Surrogate-model predictions

With estimated r2SCAN+rVV10, we obtain for a Pnma Cr₃C₂ (001)/C2/c Y₂MoO₆ (100) junction (remark: this method failed a lab check: work of separation) an interface separation energy of 2.29 J m-2.
Calculations on a Fd-3m LaNi₂ (111)/I4/mcm Hf₂Ge (112) junction with estimated r2SCAN+rVV10 yield an interface separation energy of 2.97 J m-2.
With estimated r2SCAN+rVV10, we obtain for a Fm-3m Pb (100)/Cc Cu₂GeSe₃ (010) junction (remark: this method failed a lab check: work of separation) an interface separation energy of 0.76 J m-2.
Calculations on a P4/mmm Ba₂Nb₅O₉ (001)/P6₃/mmc Sr (10-11) junction with estimated r2SCAN+rVV10 yield an interface separation energy of 2.1 J m-2.
Calculations on an I4/mmm HfH₂ (112)/P6₃/mmc Mg (10-11) junction with estimated r2SCAN+rVV10 yield an interface separation energy of 1.74 J m-2.
With estimated r2SCAN+rVV10, we obtain for a P4/mmm FeNi (100)/P-3m1 Ta₂C (10-10) junction an interface separation energy of 5.4 J m-2.
Calculations on AgMg(110) on CaSnO3(001) (orthorhombic perovskite structure) with estimated r2SCAN+rVV10 (remark: this method failed a lab check: a work of adhesion's change between two substrates) yield a work of interfacial separation per unit area of 1.8 J m-2.
Calculations on Be(0001) on B-ended MoB2(0001) (rhombohedral MoB2 structure) with estimated r2SCAN+rVV10 (remark: this method has passed no lab check, and failed one on pairs that react) yield a work of interfacial separation per unit area of 2.92 J m-2.
With estimated r2SCAN+rVV10, we obtain for Fm-3m Cu(110) on Pnma Nb2C(201) an interface separation energy of 3.67 J m-2.
Calculations on a P-3m1 Ti₂O (01-11)/Fm-3m RbF (100) junction with estimated r2SCAN+rVV10 (remark: this method failed a lab check: work of separation) yield an interface separation energy of 0.52 J m-2.
Calculations on a R3m GeTe (11-20)/I-42m Cu₂CdSiTe₄ (110) junction with estimated r2SCAN+rVV10 yield an interface separation energy of 0.65 J m-2.
With estimated r2SCAN+rVV10, we obtain for an I4/mmm In (110)/P6₃/mmc Re (10-10) junction an interface separation energy of 2.83 J m-2.
With estimated r2SCAN+rVV10, we obtain for a Cmcm ZrSi₂ (010)/Fm-3m CaF₂ (110) junction (remark: this method failed a lab check: work of separation) an interface separation energy of 1.34 J m-2.
With estimated r2SCAN+rVV10, we obtain for a Fm-3m ScB₁₂ (110)/R-3 ZnTiO₃ (10-14) junction (remark: this method failed a lab check: work of separation) an interface separation energy of 2.69 J m-2.
With estimated r2SCAN+rVV10, we obtain for a Pm-3m TiRu (110)/R-3m RbLaO₂ (10-14) junction (remark: this method failed a lab check: work of separation) an interface separation energy of 1.06 J m-2.
With estimated r2SCAN+rVV10, we obtain for an I4/mmm Sr₂ZnN₂ (001)/F-43m CdSe (100) junction an interface separation energy of 0.87 J m-2.
With estimated r2SCAN+rVV10, we obtain for a P-3m1 SnS₂ (0001)/P2₁2₁2₁ ZnO₂H₂ (010) junction an interface separation energy of 0.33 J m-2.
With estimated r2SCAN+rVV10, we obtain for a Fm-3m PaAs (100)/P-4m2 AlGaAs₂ (001) [zincblende (100)] junction (remark: this method failed a lab check: work of separation) an interface separation energy of 1.63 J m-2.
With estimated r2SCAN+rVV10, we obtain for a P-31m Ta₂N (11-2-1)/Pm-3m BaZrO₃ (110) junction (remark: this method failed a lab check: work of separation) an interface separation energy of 1.88 J m-2.
Calculations on a P4₂/nmc Nb₄O₅ (100)/P4/mmm MnPt (110) junction with estimated r2SCAN+rVV10 yield an interface separation energy of 3.03 J m-2.
With estimated r2SCAN+rVV10, we obtain for a F-43m NiMnSb (111)/Im-3m Ta (110) junction an interface separation energy of 3.7 J m-2.
With estimated r2SCAN+rVV10, we obtain for a C2/m Y₂Si₂O₇ (110)/F-43m NbRuSb (110) junction an interface separation energy of 1.33 J m-2.
Calculations on a Pnma ZrPtGe (001)/Fm-3m YSe (100) junction with estimated r2SCAN+rVV10 yield an interface separation energy of 2.04 J m-2.
Calculations on Fm-3m Au(100) on F-43m VFeSb(110) with estimated r2SCAN+rVV10 (remark: this method failed a lab check: work of separation) yield an interface separation energy of 2.67 J m-2.